Machine-learning estimates, not calculations

Fm3̄m PtIn₂ (110)/Fm3̄m SrO (100) stack; ML-r2SCAN+rVV10 (remark: this method failed a lab check: work of separation); work of separation per unit area: 0.68 J/m2